Estimates for ideal, clean interfaces

| Compound | Theory | Remark | Work of separation [J/m²] |
|---|---|---|---|
| Be(0001) on MgB-terminated MgB2(10−14) | surrogate r2SCAN+rVV10 | this method has passed no lab check, and failed one on pairs that react | 2.41 |
| Y(0001) on LaAlO3(11−20) (rhombohedral perovskite structure) | surrogate r2SCAN+rVV10 | this method failed a lab check: a work of adhesion's change between two substrates | 2.33 |
| TiTc(110) (Pm-3m) on top of Mg(10-11) (P63/mmc) | surrogate r2SCAN+rVV10 | - | 2.53 |
| CsBr(100) (Pm-3m) on top of InP(110) (F-43m) | surrogate r2SCAN+rVV10 | - | 0.45 |
| Nb3Sn(111) (Pm-3n) on top of SrV2O6(100) (Pnma) | surrogate r2SCAN+rVV10 | this method failed a lab check: work of separation | 1.8 |
| Os(10-10) (P63/mmc) on top of CsPbBr3(110) (Pm-3m) | surrogate r2SCAN+rVV10 | this method failed a lab check: work of separation | 0.99 |
| TlInSe2(110) (I4/mcm) on top of YNiSb(110) (F-43m) | surrogate r2SCAN+rVV10 | - | 1.43 |
| P63/mmc Dy(10-10) on Fd-3m YIr2(111) | surrogate r2SCAN+rVV10 | - | 3.64 |
| Co2Si(101) (Pnma) on top of HoRh(110) (Pm-3m) | surrogate r2SCAN+rVV10 | - | 3.63 |
| Al(100) (Fm-3m) on top of HfRu(110) (Pm-3m) | surrogate r2SCAN+rVV10 | - | 3.54 |
| Fm-3m Cu(100) on Fm-3m Th(110) | surrogate r2SCAN+rVV10 | - | 2.65 |
| Pb(110) (Fm-3m) on top of K3AuO(110) (Pm-3m) | surrogate r2SCAN+rVV10 | this method failed a lab check: work of separation | 0.62 |